Approximate values from a learned model for materials that may not exist.

1. amorphous Bi78Pb16Ti6 oxide: ML-r²SCAN+rVV10 (remark: a learned potential made the glass) formation energy E_f -1.40 eV/atom
2. La2PtIn8 (No. 123), (100) face: ML-r2SCAN meta-GGA electron work function 3.90 eV
3. Fm-3m NaI(100) on P-3m1 SrMg2Sb2(0001): ML-r²SCAN+rVV10 with HSE06 band edges valence band step from SrMg2Sb2 to NaI -2.60 eV
4. melt-quenched amorphous SiScOx (Si:Sc = 88:12): ML-r2SCAN meta-GGA (remark: a learned potential made the glass) energy of formation -2.99 eV/atom
5. TiIr3/GaP(001) Schottky contact: ML-r2SCAN meta-GGA interfacial energy per unit area (γ_int) 0.57 J/m2
6. HoPPb7O11 (No. 129), (001) face: ML-r²SCAN+rVV10 γ_surf 0.47 J/m2
7. β-AlGaO3/β-Al0.5In0.25Ga1.25O3 on β-Al0.5Ga1.5O3(010): an ML model of a dielectric-dependent hybrid with spin–orbit coupling (remark: this method failed a lab check) conduction band step from β-AlGaO3 to β-Al0.5In0.25Ga1.25O3 -0.92 eV
8. rock-salt aluminium nitride, (100) face, from the bulk band edges: ML-HSE06 hybrid DFT ionization potential 5.24 eV
9. BaSnO3/Ba0.5Pb0.5SnO3 on BaHf0.5Ge0.5O3(001): an ML model of a dielectric-dependent hybrid with spin–orbit coupling (remark: this method failed a lab check) conduction band step from BaSnO3 to Ba0.5Pb0.5SnO3 0.19 eV
10. ordered Al0.5In0.5GaBr3F3 (No. 2): ML-r²SCAN+U and HSE06 low-frequency dielectric constant 5.89
11. K6LaYCuSe6S12 (Cmcm): ML-r2SCAN meta-GGA E_f -1.08 eV/atom
12. FeCoC (P42/mmc), (101) surface: ML-DFT (PBEsol) electron work function 4.71 eV